# Machine-learning estimates for real and hypothetical materials (not simulated directly)

- NaTl3Mo2O8 [R3]: ML-DFT-r2SCAN predicted E_g 3.78 eV
- BaMgO₆Te [P312, no. 149], temperature: 300 K: ML-r2SCAN+U isotopically pure κ_ph 4.5 W m⁻¹ K⁻¹
- GeLuRu₂ [Fm3̄m, no. 225]: ML-DFT-r2SCAN formation enthalpy -0.44 eV/atom
- MgSi₂₃(321) [Pm3̄n, no. 223]: ML-DFT-r2SCAN surface formation energy 1.18 J/m2
- N₈Ta₃Th₆ [P3̄1m, no. 162]: ML-r2SCAN, quasi-harmonic to first order α_V/3 at 300 K (r2SCAN) 6.4 ×10⁻⁶ K⁻¹
- Sc2Tc3Ga [P63/mmc]: ML-DFT-r2SCAN ħω_p 3.80 eV
- Ge₂Pd₂Tm [I4/mmm, no. 139]: ML-DFT-r2SCAN K_0 127 GPa
- CaSb₂(100) [Pna2₁, no. 33], from the bulk band edges: ML-r2SCAN+rVV10 IP 3.95 eV